compound & theory & remark & W_sep [J/m^2] \\
\hline
TiAl (101)/Li3PO4 (110) stack & ML-r²SCAN+rVV10 & this method failed a lab check & 0.61 \\
RuAl(110) on ScN(001) (rock salt structure) & ML-r²SCAN+rVV10 & this method failed a lab check & 1.95 \\
Ca(111) on YTaO4(010) (M′-fergusonite structure) & ML-r²SCAN+rVV10 & this method failed a lab check & 1.02 \\
Mo (110)/WO3 (010) stack & ML-r²SCAN+rVV10 & this method failed a lab check & 1.85 \\
Sb(0001) on PbO(001) (litharge structure) & ML-r²SCAN+rVV10 & this method failed a lab check & 0.27 \\
Ti (0001)/MoSi2 (110) stack & ML-r²SCAN+rVV10 & this method failed a lab check & 4.74 \\
Ag (111)/CoSi (001) stack & ML-r²SCAN+rVV10 & this method failed a lab check & 2.25 \\
Ba (110)/TaN-terminated ε-TaN-structured TaN (0001) stack & ML-r²SCAN+rVV10 & this method failed a lab check & 2.37 \\